compound & space group & method & E_surf [J/m²] \\
\hline
trigonal ZrHf2Li6N6(2-1-11) surface & P-31m & ML-r2SCAN & 1.07 \\